Estimates from a network trained on simulations for materials that may not exist (not calculations).

| Crystal | Functional | Remark | Threshold shift [V] |
|---|---|---|---|
| amorphous SiO2/HfO2 with an oxide layer of 50% Li and 50% Sc | ML-r2SCAN | a learned potential made the glass; this method failed a lab check; the HfO2 is largely crystalline | -0.590 |